| crystal | symmetry | theory | remark | top zone-centre optical mode [1/cm] |
|---|---|---|---|---|
| Cu2MgSiTeSe3 | Cm | ML-r²SCAN | without LO-TO splitting | 397 |